ScZnAl2 intermetallic in Cmcm, no. 63; ML-r2SCAN meta-GGA; plasma frequency: 4.34 eV
CoLiKCsH6 in R-3m, no. 166, for T = 300 K; ML-r2SCAN meta-GGA; phonon thermal conductivity of the isotopically pure crystal: 3.4 W/mK
Ca5Si3 on GaN(000-1); ML-r2SCAN meta-GGA; areal energy density of the interface: 0.83 J m-2
Rh2PtSn2 in Cmc21, (100) surface; ML-r2SCAN meta-GGA; specific surface energy: 1.34 J m-2
monolayer PtS2 on Mg(0001); ML-r2SCAN+rVV10; ideal work of separation (unrelaxed): 2.00 J m-2
Cs2KNaTc2O11P2 in R3, no. 146; ML-HSE06 hybrid DFT; predicted electronic band gap: 3.06 eV
titanium niobium nitride Ti3NbN2 in P2/m, no. 10; ML-DFT-LDA; elastic shear modulus: 118 GPa
C2/m TaAs2(100) on P21/c Ba2Bi2O5(10-1); ML-r2SCAN+rVV10 with HSE06 band edges (remark: this method failed a lab check); n-type SBH: 0.62 eV
Ra2CO4(110) in Imma, no. 74; ML-r2SCAN meta-GGA; ionization energy: 3.95 eV
Ca5Ag3 on β-Ga2O3(100); ML-r2SCAN with HSE06 band edges (remark: this method failed a lab check); n-type SBH: 0.08 eV
potassium sodium gallium telluride KNa3Ga3Te10 in I-42d, no. 122; ML-r2SCAN, quasi-harmonic to first order; r2SCAN-calculated average linear thermal expansivity at T = 300 K: 24.7 10⁻⁶/K
C11H14N4O9Zn in P-1, no. 2, for T = 300 K; ML-r2SCAN meta-GGA; phonon thermal conductivity of the isotopically pure crystal: 1.73 W/mK